At the ML-r2SCAN+rVV10 level, OsTaC [Pmma, no. 51] shows a bulk modulus B0 of 351 GPa.
At the ML-r2SCAN meta-GGA level, the (21-31) Al₃LaSe₆ surface [P-31c, no. 163] shows an IP of 6.05 eV.
According to ML-r2SCAN meta-GGA, the (11-20) RuCr₄C₄ surface [R3m, no. 160] has a work function Φ of 4.34 eV.
At the ML-r2SCAN+rVV10 level, amorphous S42Sb21Te37 (remark: a learned potential made the glass) shows a formation energy per atom (E_form) of -0.03 eV/atom.
According to ML-r2SCAN+rVV10 with HSE06 band edges, Bi (0001) in contact with SiO₂ (001) (α-cristobalite type) has a Schottky barrier to the conduction band of 3.04 eV.
At the ML-r2SCAN with HSE06 band edges level, Mg₂Cu deposited on 3C-SiC (100) (remark: this method failed a lab check) shows a Schottky barrier to the conduction band of 0.44 eV.
According to ML-r2SCAN meta-GGA, the (010) FeTiSi surface [Ima2, no. 46] has a work function Φ of 4.16 eV.
According to ML-r2SCAN meta-GGA, ordered Ba₀.₅Ca₀.₅Se [P4/n, no. 85] has a predicted electronic band gap of 2.42 eV.